Compound; Symmetry; System; Method; Remark; Result
CuP4; P21/c; (100) surface, from the bulk band edges; ML-DFT (r2SCAN); -; E_vac − E_VBM 4.50 eV
junction between SrZrO3 and KTaO3 grown on LaGa0.5Sc0.5O3(001); -; -; an ML model of a dielectric-dependent hybrid + SOC; this method failed a lab check; electron barrier from the first layer into the second layer -1.87 eV
triclinic ordered K2Ge0.5Si0.5Se3; P1; (111) surface plane; ML-r2SCAN+rVV10; -; E_vac − E_VBM 4.49 eV
rhombohedral Sb2Te2Se (0001) on an orthorhombic ScAlN2 (100) [wurtzite (11-20)] substrate; -; -; ML-r2SCAN+rVV10 with HSE06 band edges; -; hole barrier from the film into the substrate 0.55 eV
orthorhombic InAuS; Pnma; interstitial In (In_{i}) diffusion, ion charge: 1, path: the easiest; ML-r2SCAN on a learned potential's paths; -; E_mig 0.50 eV
cubic ZrC (100) deposited on tetragonal AlInAs2 (001) [zincblende (100)]; -; -; ML-r2SCAN+rVV10 with HSE06 band edges; this method failed a lab check; electron Schottky barrier 1.03 eV
tetragonal Na2ThOs4Ge2P2; I4/mmm; -; ML-DFT (r2SCAN); -; ΔE_f -0.47 eV/atom
cubic TiW (110) [bcc (110)]/rhombohedral BaTiO3 (11-20) interface; -; -; ML-r2SCAN+rVV10; this method failed a lab check; work of interfacial separation 2.36 J m-2